Learned estimates of DFT results for materials that may not exist:

We ran ML-r2SCAN on a-SnLaAlON (31.1 at.% Sn, 3.6 at.% La, 1.4 at.% Al, 51.7 at.% O and 12.1 at.% N) (remark: a learned potential made the glass) and found that its form. energy is -1.70 eV/atom.